A fitted model's guesses for real and hypothetical materials (not simulated directly):

ML-r2SCAN gives glassy Al0.74Ga0.26O1.147N0.235 (remark: a learned potential made the glass) a formation energy E_f of -2.5 eV/atom.
ML-r2SCAN gives a neutral vacant titanium site in Al10 Nb6 Rh2 Ti9 (P1, triclinic) (Ti-rich growth conditions) a ΔEf of 1.5 eV.
ML-r²SCAN+D3 predicts that glassy Si33Se67 (remark: a learned potential made the glass) has a predicted energy gap excluding band tails of 2.4 eV.
ML-r2SCAN gives Ba3 Cr1 (Pnma, orthorhombic) a predicted Eg of 0.0 eV.
ML-r²SCAN+rVV10 gives As2 Be1 Hg1 P2 Sn2 (Cc, monoclinic) (temp. 300 K) an isotope-pure lattice thermal conductivity (LTC) of 6 W m⁻¹ K⁻¹.
ML-r2SCAN gives the (103) surface of RbTaO3 (P-1) an E_surf of 0.5 J m-2.
ML-r²SCAN+rVV10 gives P-6m2 WC(10-11) on a Fm-3m CaS(100) substrate, lattice match 2 (remark: this method failed a lab check) a work of separation (WoS) of 1.4 J m-2.
ML-r²SCAN with HSE06's shift gives glassy Ba0.58Al0.36Ge0.06O0.582N0.439 (remark: a learned potential made the glass; this method failed a lab check) a predicted Eg (Tauc) of 2.8 eV.
ML-r2SCAN predicts that Li6O2(O2) (P-3m1) has a r2SCAN-calculated ε_inf of 2.8.
ML-r2SCAN gives Gd1 O3 Rh1 (121) (Pnma, orthorhombic) an E_vac − E_VBM of 5.1 eV.
ML-r2SCAN predicts that the (001) surface of FeHf7Zr8O32 (I-42m) (from the bulk band edges) has an E_vac − E_VBM of 7.3 eV.
ML-r2SCAN predicts that the (111) surface of Ba2Pb (Fm-3m) has an E_surf of 0.3 J m-2.
ML-r²SCAN+rVV10 gives a neutral vacant sulfur site in Cu1 Mn1 S1 Te1 (P3m1, trigonal) (S-rich growth conditions) a ΔEf of 2.5 eV.
ML-r²SCAN+rVV10 predicts that I4/mmm Ba4Sb2O(001) on a P6/mmm YGa2(0001) substrate (remark: this method failed a lab check) has a work of separation (WoS) of 1.3 J m-2.
ML-r²SCAN with hybrid band edges predicts that the 4H-SiC–a-SiO0.44N1.04 interface (remark: a learned potential made the glass; this method failed a lab check) has an electron injection barrier of 2.0 eV.
ML-r²SCAN+U predicts that Li1 Mn1 P1 S4 (010) (Cmcm, orthorhombic) (from the bulk band edges) has an E_vac − E_VBM of 6.1 eV.